Estimated by a model fitted to DFT

We ran surrogate r2SCAN+rVV10 on Ti₃AlN(100) [Pm3̄m]/ScS(100) [Fm3̄m] and found that its work of interfacial separation is 1.53 J/m^2.
We ran surrogate r2SCAN+rVV10 on CaZnF₄(101) [I4₁/a]/GdNbO₄(110) [C2/c] and found that its work of interfacial separation is 1.91 J/m^2.
When Pbcn CaNb2O6(010) on F-43m BeSe(100) is calculated with surrogate r2SCAN+rVV10, the work of interfacial separation is 1.56 J/m^2.
We ran surrogate r2SCAN+rVV10 on YMg(110) [Pm3̄m]/LaYO₃(110) [Pnma] (remark: this method failed a lab check: work of separation) and found that its work of interfacial separation is 1.6 J/m^2.
When Te(101̄0) [P3₁21]/BaZnO₂(101̄0) [P3₁21] is calculated with surrogate r2SCAN+rVV10, the work of interfacial separation is 0.67 J/m^2.
We ran surrogate r2SCAN+rVV10 on CrB₄(100) [Pnnm]/LaCuO₃(011̄2) [R3̄c] and found that its work of interfacial separation is 5.28 J/m^2.
When P4/nmm BiOBr(001) on P63/mmc WS2(0001) is calculated with surrogate r2SCAN+rVV10, the work of interfacial separation is 0.27 J/m^2.
When Pm-3m ZrRh3(111) on F-43m CuCl(110) is calculated with surrogate r2SCAN+rVV10 (remark: this method failed a lab check: work of separation), the work of interfacial separation is 1.65 J/m^2.
When Ru(0001) [P6₃/mmc]/BeSe(110) [F4̄3m] is calculated with surrogate r2SCAN+rVV10 (remark: this method failed a lab check: work of separation), the work of interfacial separation is 1.56 J/m^2.
When R3c BiAlO3(11-20) on R3m GeTe(11-20) is calculated with surrogate r2SCAN+rVV10, the work of interfacial separation is 0.93 J/m^2.
When NbRuSb(110) [F4̄3m]/BaS(100) [Fm3̄m] is calculated with surrogate r2SCAN+rVV10, the work of interfacial separation is 0.9 J/m^2.
When P6/mmm LaGa2(10-12) on F-43m CdSe(100) is calculated with surrogate r2SCAN+rVV10 (remark: this method failed a lab check: work of separation), the work of interfacial separation is 1.74 J/m^2.
When Fm-3m ErAs(100) on I-42d CuInSe2(110) is calculated with surrogate r2SCAN+rVV10 (remark: this method failed a lab check: work of separation), the work of interfacial separation is 0.85 J/m^2.
We ran surrogate r2SCAN+rVV10 on LaPb₃(110) [Pm3̄m]/Fe(110) [Im3̄m] and found that its work of interfacial separation is 2.21 J/m^2.
We ran surrogate r2SCAN+rVV10 on R-3m Ti5Al2C3(0001) on F-43m ZnS(100) (remark: this method failed a lab check: work of separation) and found that its work of interfacial separation is 2.96 J/m^2.
When P63/mmc Ti2AlN(0001) on Fm-3m SrS(100) is calculated with surrogate r2SCAN+rVV10 (remark: this method failed a lab check: work of separation), the work of interfacial separation is 1.28 J/m^2.
When C2/m TaAs2(20-1) on P63/mmc Zr3Al3C5(0001) is calculated with surrogate r2SCAN+rVV10, the work of interfacial separation is 2.47 J/m^2.
When Pm-3m CoGa(110) on Fd-3m ScNi2(111) is calculated with surrogate r2SCAN+rVV10, the work of interfacial separation is 3.95 J/m^2.
When P63/mmc CrSb(0001) on Fm-3m Pt(111) is calculated with surrogate r2SCAN+rVV10, the work of interfacial separation is 3.96 J/m^2.
We ran surrogate r2SCAN+rVV10 on Tl(0001) [P6₃/mmc]/InGaSb₂(100) [P4̄m2] [zincblende (110)] (remark: this method failed a lab check: work of separation) and found that its work of interfacial separation is 0.64 J/m^2.
We ran surrogate r2SCAN+rVV10 on Ir(100) [Fm3̄m]/Hf(0001) [P6₃/mmc] and found that its work of interfacial separation is 7.04 J/m^2.
When P41212 Ti5Si4(100) on Pnma SrGd2O4(100) is calculated with surrogate r2SCAN+rVV10 (remark: this method failed a lab check: work of separation), the work of interfacial separation is 1.96 J/m^2.
When CaAg(001) [Cmcm]/TaTe₂(201̄) [C2/m] is calculated with surrogate r2SCAN+rVV10, the work of interfacial separation is 1.26 J/m^2.
We ran surrogate r2SCAN+rVV10 on CoSi(111) [P2₁3]/TiS₂(0001) [P3̄m1] (remark: this method failed a lab check: work of separation) and found that its work of interfacial separation is 2.22 J/m^2.